Machine-learning estimates for known or invented materials (not first-principles results)

[ML-r2SCAN with HSE06's shift] amorphous Hf65Ge27Mg8 oxide (remark: a learned potential made the glass; this method failed a lab check): index of refraction at 633 nm = 1.978
[ML-r²SCAN] La6ZnV2 (space group P-62m): energy width of the spin-wave spectrum = 239 meV